A fitted model's guesses (not simulated directly)

Calculations on SrPb2MnCl8 in P2/m with ML-r2SCAN+U+rVV10 yield a predicted band gap of 3.69 eV. With ML-r2SCAN+rVV10, we obtain for trigonal TiS2(0001) with a cubic PbSe(110) overlayer (remark: this method failed a lab check) an interfacial work of separation of 0.40 J/m^2. With ML-r2SCAN+rVV10, we obtain for orthorhombic Ca3Se2S in #68 a predicted band gap of 2.48 eV. With ML-r2SCAN, we obtain for a (110)-oriented surface of cubic AlIr3 in #225 an adsorption energy E_ads of O at the r2SCAN level of -0.11 eV.